ML estimates for materials that may not exist:

## Hg0.125Zn0.875S0.5Te0.5/Zn0.4375Mg0.5625S0.9375Te0.0625 on Zn0.9375Mg0.0625S(110)
ML-HSE06 + spin-orbit coupling results
remark: this method failed a lab check
conduction-band edge of Zn0.4375Mg0.5625S0.9375Te0.0625 above that of Hg0.125Zn0.875S0.5Te0.5: 0.3 eV

## HgCdTe (Hg content 68.75%)/Zn0.1875Cd0.0625Mg0.75Te heterojunction, strained to CdTe (110)
ML-HSE06 + spin-orbit coupling results
remark: this method failed a lab check
conduction-band edge of Zn0.1875Cd0.0625Mg0.75Te above that of Hg0.6875Cd0.3125Te: 1.5 eV

## In0.9375Ga0.0625P/AlSb on In0.875Ga0.125P(001)
ML-HSE06 + spin-orbit coupling results
remark: this method failed a lab check
conduction-band edge of AlSb above that of In0.9375Ga0.0625P: 0.5 eV

## GaAs0.0625Sb0.9375/Al0.375Ga0.625Sb on In0.375Al0.625As(001)
ML-HSE06 + spin-orbit coupling results
remark: this method failed a lab check
conduction-band edge of Al0.375Ga0.625Sb above that of GaAs0.0625Sb0.9375: 0.0 eV

## Al0.5625Ga0.4375As0.1875Sb0.8125/GaAsSb (Sb content 43.75%) heterojunction, strained to InAs0.9375Sb0.0625 (001)
ML-HSE06 + spin-orbit coupling results
remark: this method failed a lab check
conduction-band edge of GaAs0.5625Sb0.4375 above that of Al0.5625Ga0.4375As0.1875Sb0.8125: -0.8 eV

## InAlAs (In content 12.5%)/Si heterojunction, strained to Si0.75Ge0.25 (001)
ML-HSE06 + spin-orbit coupling results
remark: this method failed a lab check
conduction-band edge of Si above that of In0.125Al0.875As: -0.3 eV

## In0.5Ga0.5P0.125Sb0.875/Ge heterojunction, strained to GaAs (001)
ML-HSE06 + spin-orbit coupling results
remark: this method failed a lab check
conduction-band edge of Ge above that of In0.5Ga0.5P0.125Sb0.875: 0.1 eV

## GaPSb (Sb content 43.75%)/Al0.875Ga0.125As0.75P0.25 heterojunction, strained to InP (110)
ML-HSE06 + spin-orbit coupling results
remark: this method failed a lab check
conduction-band edge of Al0.875Ga0.125As0.75P0.25 above that of GaP0.5625Sb0.4375: 0.0 eV

## GaAs/Si0.46875Ge0.40625Sn0.125 on InP(110)
ML-HSE06 + spin-orbit coupling results
remark: this method failed a lab check
conduction-band edge of Si0.46875Ge0.40625Sn0.125 above that of GaAs: 0.1 eV

## InAlAs (In content 6.25%)/GaAs heterojunction, strained to AlP0.75Sb0.25 (001)
ML-HSE06 + spin-orbit coupling results
remark: this method failed a lab check
conduction-band edge of GaAs above that of In0.0625Al0.9375As: -0.1 eV

## AlInN (Al content 18.75%)/ZnO heterojunction, strained to GaN (0001)
ML-HSE06 + spin-orbit coupling results
remark: this method failed a lab check
conduction-band edge of ZnO above that of Al0.1875In0.8125N: 0.8 eV

## Si/AlAsP (P content 31.25%) heterojunction, strained to GaAs (001)
ML-HSE06 + spin-orbit coupling results
remark: this method failed a lab check
conduction-band edge of AlAs0.6875P0.3125 above that of Si: 0.5 eV

## Ge/In0.5625Ga0.4375As0.0625P0.9375 heterojunction, strained to Ge (001)
ML-HSE06 + spin-orbit coupling results
remark: this method failed a lab check
conduction-band edge of In0.5625Ga0.4375As0.0625P0.9375 above that of Ge: 0.1 eV

## InGaAs (In content 43.75%)/InAlAs (In content 56.25%) heterojunction, strained to InAs0.75P0.25 (001)
ML-HSE06 + spin-orbit coupling results
remark: this method failed a lab check
conduction-band edge of In0.5625Al0.4375As above that of In0.4375Ga0.5625As: 0.5 eV

## In0.125Al0.75Ga0.125N/AlGaN (Al content 93.75%) heterojunction, strained to GaN (0001)
ML-HSE06 + spin-orbit coupling results
remark: this method failed a lab check
conduction-band edge of Al0.9375Ga0.0625N above that of In0.125Al0.75Ga0.125N: 0.8 eV

## AlAs/AlAsSb (Sb content 25%) heterojunction, strained to GaAs (001)
ML-HSE06 + spin-orbit coupling results
remark: this method failed a lab check
conduction-band edge of AlAs0.75Sb0.25 above that of AlAs: -0.1 eV

## Si/Si0.8125Ge0.15625Sn0.03125 heterojunction, strained to Si0.5Ge0.5 (110)
ML-HSE06 + spin-orbit coupling results
remark: this method failed a lab check
conduction-band edge of Si0.8125Ge0.15625Sn0.03125 above that of Si: 0.1 eV

## Al0.9375Ga0.0625N/InAs on GaN(0001)
ML-HSE06 + spin-orbit coupling results
remark: this method failed a lab check
conduction-band edge of InAs above that of Al0.9375Ga0.0625N: -1.6 eV

## Al0.3125Ga0.6875As0.75Sb0.25/Al0.875Ga0.125As0.4375Sb0.5625 on GaSb(001)
ML-HSE06 + spin-orbit coupling results
remark: this method failed a lab check
conduction-band edge of Al0.875Ga0.125As0.4375Sb0.5625 above that of Al0.3125Ga0.6875As0.75Sb0.25: 0.5 eV

## GaAsSb (Sb content 75%)/In0.3125Al0.6875As0.9375P0.0625 heterojunction, strained to GaSb (110)
ML-HSE06 + spin-orbit coupling results
remark: this method failed a lab check
conduction-band edge of In0.3125Al0.6875As0.9375P0.0625 above that of GaAs0.25Sb0.75: 0.1 eV

## MgS/InAlP (In content 25%) heterojunction, strained to GaAs (001)
ML-HSE06 + spin-orbit coupling results
remark: this method failed a lab check
conduction-band edge of In0.25Al0.75P above that of MgS: -0.5 eV

## GaAs/InGaAs (In content 31.25%) heterojunction, strained to InAs0.875Sb0.125 (001)
ML-HSE06 + spin-orbit coupling results
remark: this method failed a lab check
conduction-band edge of In0.3125Ga0.6875As above that of GaAs: -0.1 eV

## In0.5625Al0.0625Ga0.375As/Hg0.375Zn0.625S0.5Te0.5 heterojunction, strained to InP (001)
ML-HSE06 + spin-orbit coupling results
remark: this method failed a lab check
conduction-band edge of Hg0.375Zn0.625S0.5Te0.5 above that of In0.5625Al0.0625Ga0.375As: 0.2 eV

## In0.75Ga0.25As0.5625P0.4375/GaAs0.6875Sb0.3125 on InP(110)
ML-HSE06 + spin-orbit coupling results
remark: this method failed a lab check
conduction-band edge of GaAs0.6875Sb0.3125 above that of In0.75Ga0.25As0.5625P0.4375: 0.1 eV